# Values estimated by a neural network for known or invented materials

Al0.22Sn0.19As0.18Te0.33Se0.08 glass
functional: ML-HSE06
remark: a learned potential made the glass
estimated band gap (tail states excluded): 1.71 eV

Ge0.52Se0.48 glass
functional: ML-HSE06
remark: a learned potential made the glass
estimated band gap (tail states excluded): 1.76 eV

silicon aluminum scandium oxynitride glass (Al/(Si+Al+Sc) = 0.41, Sc/(Si+Al+Sc) = 0.1, N/(N+O) = 0.3)
functional: ML-r2SCAN
remark: a learned potential made the glass
estimated band gap (tail states included): 3.19 eV

amorphous Al80La18Si2 oxide
functional: ML-HSE06
remark: a learned potential made the glass
estimated band gap (tail states included): 5.31 eV

amorphous Si61La32Ti7 oxynitride with 38% N
functional: ML-r2SCAN
remark: a learned potential made the glass
estimated band gap (tail states included): 2.51 eV

amorphous Si80Al15Mg5 oxide
functional: ML-HSE06
remark: a learned potential made the glass
estimated band gap (tail states included): 6.00 eV

Ge0.23As0.34Te0.43 glass
functional: ML-r2SCAN+D3
remark: a learned potential made the glass
estimated band gap (tail states excluded): 1.04 eV

Ga0.05Si0.08As0.46Se0.21S0.2 glass
functional: ML-r2SCAN+D3
remark: a learned potential made the glass
estimated band gap (tail states excluded): 1.66 eV

silicon yttrium oxynitride glass (Y/(Si+Y) = 0.2, N/(N+O) = 0.19)
functional: ML-r2SCAN
remark: a learned potential made the glass
estimated band gap (tail states included): 3.83 eV

yttrium silicon aluminum oxynitride glass (Si/(Y+Si+Al) = 0.42, Al/(Y+Si+Al) = 0.09, N/(N+O) = 0.09)
functional: ML-HSE06
remark: a learned potential made the glass
estimated band gap (tail states included): 4.93 eV

amorphous As40Si9Ge5Se46
functional: ML-r2SCAN+D3
remark: a learned potential made the glass
estimated band gap (tail states excluded): 1.69 eV

La0.59Si0.41O1.705 glass
functional: ML-HSE06
remark: a learned potential made the glass
estimated band gap (tail states included): 5.55 eV

silicon lanthanum oxynitride glass (La/(Si+La) = 0.13, N/(N+O) = 0.4)
functional: ML-r2SCAN
remark: a learned potential made the glass
estimated band gap (tail states included): 3.28 eV

amorphous As42Sb11Te47
functional: ML-HSE06
remark: a learned potential made the glass
estimated band gap (tail states excluded): 1.31 eV

Si0.97Sc0.03O1.99 glass
functional: ML-r2SCAN
remark: a learned potential made the glass
estimated band gap (tail states included): 5.20 eV

amorphous As89La11 oxynitride with 24% N
functional: ML-HSE06
remark: a learned potential made the glass
estimated band gap (tail states included): 3.49 eV

amorphous Te33Si14Se36S17
functional: ML-HSE06
remark: a learned potential made the glass
estimated band gap (tail states excluded): 1.85 eV

Ge0.19Se0.11S0.7 glass
functional: ML-HSE06
remark: a learned potential made the glass
estimated band gap (tail states excluded): 3.03 eV

Al0.76Si0.24O1.62 glass
functional: ML-r2SCAN
remark: a learned potential made the glass
estimated band gap (tail states included): 4.31 eV

amorphous Si54Mg46 oxynitride with 16% N
functional: ML-HSE06
remark: a learned potential made the glass
estimated band gap (tail states included): 4.47 eV

As0.43Te0.21Se0.36 glass
functional: ML-r2SCAN+D3
remark: a learned potential made the glass
estimated band gap (tail states excluded): 1.36 eV

amorphous Si79Y21 oxide
functional: ML-r2SCAN
remark: a learned potential made the glass
estimated band gap (tail states included): 4.81 eV

Si0.11As0.48Sb0.11Te0.3 glass
functional: ML-r2SCAN+D3
remark: a learned potential made the glass
estimated band gap (tail states excluded): 1.16 eV

amorphous As79Al21 oxynitride with 7% N
functional: ML-HSE06
remark: a learned potential made the glass
estimated band gap (tail states included): 4.12 eV